Estimated by a model fitted to DFT

| formula | method | remark | work of separation [J m-2] |
|---|---|---|---|
| F-43m BP(110) covered by P6_3/mcm Hf5Ge3(10-10) | ML-r2SCAN+rVV10 | this method failed a lab check: work of separation | 3.76 |